Estimated by a model fitted to DFT

Within ML-r²SCAN+rVV10, Pb (111)/CdSnAs₂ (101) (remark: this method failed a lab check: work of separation) is found to have a work of separation of 0.7 J/m².
Within ML-r²SCAN+rVV10, Pm-3m YAg(111) on Pm-3m CoAl(110) is found to have a work of separation of 2.7 J/m².
BaSe₃ (100)/YVO₄ (100) was studied in ML-r²SCAN+rVV10, where its work of separation equals 0.4 J/m².
Within ML-r²SCAN+rVV10, P63/mmc Ru(0001) on Pm-3m CsBr(110) (remark: this method failed a lab check: work of separation) is found to have a work of separation of 0.6 J/m².